Estimates from a network trained on simulations (not simulated directly):

Crystal & Functional & Gibbs energy of GB segregation [eV] \\
\hline
H impurity in Co at T = 900 K & ML-r2SCAN & -0.20 \\